| formula | theory | remark | result |
|---|---|---|---|
| Pt(110) (Fm-3m)/BiAlO3(11-20) (R3c) interface | ML-r2SCAN+rVV10 with HSE06 band edges | this method failed a lab check | φ_Bn 1.74 eV |
| interface of Cd0.3125Mg0.6875S0.5625Te0.4375 with InP on InP(001) | ML-HSE06+SOC | this method failed a lab check | conduction-band offset (second layer minus the first layer) -0.62 eV |